| Crystal | Symmetry | Case | Theory | Result |
|---|---|---|---|---|
| LiSm2YTe5 | P-1 | at 300 K | ML-r2SCAN | isotopically pure κph 1.53 W m-1 K-1 |
| TaAgTeO₆ | No. 163 | T = 300 K | ML-r2SCAN | isotopically pure κph 2.16 W m-1 K-1 |
| CdAg₂SiS₄ | No. 33 | - | ML-r2SCAN | average lattice thermal conductivity κL at 300 K without isotope scattering (Boltzmann transport equation, r2SCAN) 0.51 W m-1 K-1 |
| La₂AcCa₂Rb₃TeSe₇ | No. 46 | - | ML-r2SCAN+rVV10 | average lattice thermal conductivity κL at 300 K without isotope scattering (Boltzmann transport equation, r2SCAN) 1.48 W m-1 K-1 |
| Ta₂HfCa₃Se₄O₆ | No. 1 | temperature: 300 | ML-r2SCAN | average lattice thermal conductivity κL at 300 K without isotope scattering (Boltzmann transport equation, r2SCAN) 2.60 W m-1 K-1 |
| Hg₈GeP₂Se₉ | No. 12 | T = 300 K | ML-r2SCAN+rVV10 | isotopically pure κph 0.33 W m-1 K-1 |
| Cd₂GeS₄ | No. 14 | temperature: 300 | ML-r2SCAN+rVV10 | average lattice thermal conductivity κL at 300 K without isotope scattering (Boltzmann transport equation, r2SCAN) 1.34 W m-1 K-1 |
| Mo₄ZrMgK₂O₁₆ | No. 12 | T = 300 K | ML-r2SCAN | isotopically pure κph 0.97 W m-1 K-1 |
| Ga₈In₃YO₁₈ | No. 194 | - | ML-r2SCAN | average lattice thermal conductivity κL at 300 K without isotope scattering (Boltzmann transport equation, r2SCAN) 9.7 W m-1 K-1 |
| ZnHg₂S₃ | No. 1 | - | ML-r2SCAN+rVV10 | average lattice thermal conductivity κL at 300 K without isotope scattering (Boltzmann transport equation, r2SCAN) 0.62 W m-1 K-1 |
| Ga₃Al₂B₅As₆P₄ | No. 122 | T = 300 K | ML-r2SCAN | isotopically pure κph 58 W m-1 K-1 |
| SnAl₂MgP₄ | No. 121 | T = 300 K | ML-r2SCAN | isotopically pure κph 29.0 W m-1 K-1 |
| ZrMnSe₃ | No. 62 | - | ML-r2SCAN | average lattice thermal conductivity κL at 300 K without isotope scattering (Boltzmann transport equation, r2SCAN) 1.29 W m-1 K-1 |
| NpLi₇O₆ | No. 146 | - | ML-r2SCAN | average lattice thermal conductivity κL at 300 K without isotope scattering (Boltzmann transport equation, r2SCAN) 3.8 W m-1 K-1 |
| Zn₄Hg₃Mg₈SrS₁₆ | No. 119 | - | ML-r2SCAN+rVV10 | average lattice thermal conductivity κL at 300 K without isotope scattering (Boltzmann transport equation, r2SCAN) 2.12 W m-1 K-1 |
| ZnAg₂GeS₄ | No. 82 | - | ML-r2SCAN+rVV10 | average lattice thermal conductivity κL at 300 K without isotope scattering (Boltzmann transport equation, r2SCAN) 0.67 W m-1 K-1 |
| AlGaAg₂Te₄ | No. 82 | T = 300 K | ML-r2SCAN | isotopically pure κph 1.69 W m-1 K-1 |
| AlAgGeO₄ | No. 161 | temperature: 300 | ML-r2SCAN | average lattice thermal conductivity κL at 300 K without isotope scattering (Boltzmann transport equation, r2SCAN) 1.91 W m-1 K-1 |
| BaY2ZnO5 | Pnma | at 300 K | ML-r2SCAN | isotopically pure κph 3.5 W m-1 K-1 |
| GaCuSiSe₄ | No. 82 | T = 300 K | ML-r2SCAN+rVV10 | isotopically pure κph 7.2 W m-1 K-1 |
| Al₂MgSiP₄ | No. 31 | - | ML-r2SCAN+rVV10 | average lattice thermal conductivity κL at 300 K without isotope scattering (Boltzmann transport equation, r2SCAN) 34 W m-1 K-1 |
| CrTeS₄ | No. 12 | T = 300 K | ML-r2SCAN+rVV10 | isotopically pure κph 13.3 W m-1 K-1 |
| Ra3Ca2SnC4N10 | P31m | temperature: 300 | ML-r2SCAN | average lattice thermal conductivity κL at 300 K without isotope scattering (Boltzmann transport equation, r2SCAN) 1.65 W m-1 K-1 |
| WYO₄ | No. 71 | temperature: 300 | ML-r2SCAN | average lattice thermal conductivity κL at 300 K without isotope scattering (Boltzmann transport equation, r2SCAN) 9.5 W m-1 K-1 |
| GeSbS | No. 17 | T = 300 K | ML-r2SCAN | isotopically pure κph 2.27 W m-1 K-1 |
| Gd₂TeF₄ | No. 166 | T = 300 K | ML-r2SCAN | isotopically pure κph 2.53 W m-1 K-1 |
| RuFeHfSi | No. 216 | T = 300 K | ML-r2SCAN | isotopically pure κph 17.3 W m-1 K-1 |
| PbGa2S4 | Cccm | at 300 K | ML-r2SCAN | isotopically pure κph 1.09 W m-1 K-1 |
| C24H20BCs | I-42m | temperature: 300 | ML-r2SCAN+rVV10 | average lattice thermal conductivity κL at 300 K without isotope scattering (Boltzmann transport equation, r2SCAN) 1.10 W m-1 K-1 |
| Zn₂TeS | No. 160 | - | ML-r2SCAN+rVV10 | average lattice thermal conductivity κL at 300 K without isotope scattering (Boltzmann transport equation, r2SCAN) 11.3 W m-1 K-1 |
| In₂Ba₄Se₂S₅ | No. 127 | T = 300 K | ML-r2SCAN+rVV10 | isotopically pure κph 1.30 W m-1 K-1 |
| Ba2In2O5 | Pbca | - | ML-r2SCAN | average lattice thermal conductivity κL at 300 K without isotope scattering (Boltzmann transport equation, r2SCAN) 1.76 W m-1 K-1 |